According to ML-r2SCAN+rVV10, Y₃BeBS₇ in P6₃ has a lattice contribution to the thermal conductivity at room temperature (directional average, single isotope per element, r2SCAN + BTE) of 2.90 W/mK.
According to ML-r2SCAN, Sr₃NiON₂ in P4/mmm (at 300 kelvin) has an isotopically pure lattice thermal conductivity of 6.0 W/mK.